Formula & Space group & System & Method & Remark & Result \\
\hline
tetragonal Cu2GaAlSe4 & I-42m, tetragonal & Ga-site Sn & ML-HSE06 & further charges may be stable & (+1/0) thermodynamic transition level above the valence band edge 0.93 eV \\
orthorhombic La2ZrO5 & Pnma, orthorhombic & neutral missing O atom, O-rich limit & ML-r2SCAN+rVV10 & - & E_f 6.38 eV \\
GeAsSe glass (atomic ratio Ge:As:Se = 32:13:55) & - & - & an ML model of a learned potential & - & density 4.33 g/cc \\
orthorhombic BaTiSi2O7 & Cmcm, orthorhombic & neutral missing Ba atom, Ba-rich limit & ML-r2SCAN & - & E_f 11.86 eV \\
Na(110)/LiTaO3(10−10) (lithium niobate structure) interface & - & - & ML-r2SCAN+rVV10 & this method failed a lab check & work of separation W_sep 0.72 J m⁻² \\
trigonal SbVO5 & P31c, trigonal & (10-11) surface & ML-r2SCAN+rVV10 & - & E_vac − E_VBM 8.18 eV \\
YVO4 & I41/amd & O migration by the interstitial mechanism, path: the easiest & ML-HSE06 on a learned potential's paths & - & activation energy for migration 0.75 eV \\
C8H8N2S2 & P21/c & - & ML-r2SCAN & - & hole mass 5.7 m0 \\
rhombohedral Na2NbAsO6 & R3, rhombohedral & - & ML-r2SCAN & - & G-modulus 41.8 GPa \\
Mg2Er/GaN(000-1) interface & - & - & ML-r2SCAN with HSE06 band edges & this method failed a lab check; 4f levels left out & Φ_Bn 0.34 eV \\
monoclinic MnCdCuF8 & Cm, monoclinic & 300 K & ML-r2SCAN & - & κ_L (isotopically pure) 1.49 W m⁻¹ K⁻¹ \\
monoclinic CaTi4O8 & C2/m, monoclinic & - & ML-r2SCAN+U & - & conduction-band effective mass 2.39 m0 \\
NiP/GaAs(001) interface & - & - & ML-r2SCAN with HSE06 band edges & this method failed a lab check & Φ_Bn 0.73 eV \\
monoclinic NaCe2TaO6 & P21/c, monoclinic & (10-1) surface & ML-r2SCAN+U+rVV10 & - & E_vac − E_VBM 3.18 eV \\
monoclinic PbSr2S4 & P21/c, monoclinic & - & ML-r2SCAN & - & hole mass 2.07 m0 \\
monoclinic SiO2 (silicon(IV) oxide) & C2/c, monoclinic & interstitial H atom & an ML model of the study of a defect (r2SCAN, against HSE06's band edges) & further charges may be stable & defect formation energy at mid-gap under the most favorable growth conditions 1.98 eV \\